Task: estimate the ML-HSE result for a (110)-oriented surface of bismuth pyrotitanate (Bi2Ti2O7) (space group #12) (from the bulk band edges).
Answer: ionization potential (IP) 6.94 eV